Calculated results with some random noise added

ZrO2, interstitial Au in the +3 charge state, monoclinic by approximate r2SCAN → long-range migration barrier (within the (1 0 0) plane) 3.92 eV
ZnSe, As_i in charge state -1, zinc-blende by approximate HSE06 (remark: In r2SCAN, at the highest saddle, a mostly filled level lies 0.18 eV above the host's conduction edge, so with that method's gap the defect may not hold this charge there) → migration enthalpy (in all three dimensions) 0.64 eV